Machine-learning estimates, not calculations

Task: estimate the ML-predicted r2SCAN+rVV10 result for MnO2 (101) on a BiNbO4 (110) substrate.
Answer: ideal work of separation 1.65 J/m^2

Task: estimate the ML-predicted r2SCAN+rVV10 result for TaSb2 (10-1) on a Rh (100) substrate.
Answer: ideal work of separation 3.02 J/m^2

Q: What does ML-predicted r2SCAN+rVV10 give for K (110) on a TmTl (110) substrate?
A: The ideal work of separation is 0.78 J/m^2.

Task: estimate the ML-predicted r2SCAN+rVV10 result for Ce (001) in contact with CaTiO3 (001) (orthorhombic perovskite structure) (remark: this method failed a lab check: a work of adhesion's change between two substrates).
Answer: ideal work of separation 2.03 J/m^2

Q: What does ML-predicted r2SCAN+rVV10 give for Hf2S (0001) on a ZnO (11-20) substrate (remark: this method failed a lab check: work of separation)?
A: The ideal work of separation is 3.62 J/m^2.

Q: What does ML-predicted r2SCAN+rVV10 give for Pm-3m PrHg(100) on P63mc Ru7B3(0001)?
A: The ideal work of separation is 4.2 J/m^2.

Q: What does ML-predicted r2SCAN+rVV10 give for P-62m Pd2Si(10-10) on R-3m Ge4As2Te7(0001) (remark: this method failed a lab check: work of separation)?
A: The ideal work of separation is 1.13 J/m^2.

Q: What does ML-predicted r2SCAN+rVV10 give for TiAl (001) on an AlSb (110) substrate (remark: this method failed a lab check: work of separation)?
A: The ideal work of separation is 2.64 J/m^2.

Q: What does ML-predicted r2SCAN+rVV10 give for CaTi2O4 (001) on a HfN (100) substrate?
A: The ideal work of separation is 1.79 J/m^2.

Q: What does ML-predicted r2SCAN+rVV10 give for BaNb4O6 (001) on an InAs (110) substrate (remark: this method failed a lab check: work of separation)?
A: The ideal work of separation is 0.67 J/m^2.

Task: estimate the ML-predicted r2SCAN+rVV10 result for MoB (001) on a SnSe (100) [Pnma] substrate (remark: this method failed a lab check: work of separation).
Answer: ideal work of separation 1.04 J/m^2

Q: What does ML-predicted r2SCAN+rVV10 give for Cmcm Zr3AlN(021) on Cmcm CrB(010)?
A: The ideal work of separation is 5.06 J/m^2.

Q: What does ML-predicted r2SCAN+rVV10 give for P63/mmc AuSn(10-11) on F-43m SiC(100) (remark: this method failed a lab check: work of separation)?
A: The ideal work of separation is 3.35 J/m^2.

Q: What does ML-predicted r2SCAN+rVV10 give for Pnma HfSi(210) on R-3m KPrS2(0001) (remark: this method failed a lab check: work of separation)?
A: The ideal work of separation is 0.29 J/m^2.

Task: estimate the ML-predicted r2SCAN+rVV10 result for VB (001) on a Pd (110) substrate.
Answer: ideal work of separation 5.3 J/m^2

Task: estimate the ML-predicted r2SCAN+rVV10 result for La(001) on Ta-ended TaN(0001) (tungsten carbide structure) (remark: this method has passed no lab check, and failed one on pairs that react).
Answer: ideal work of separation 2.98 J/m^2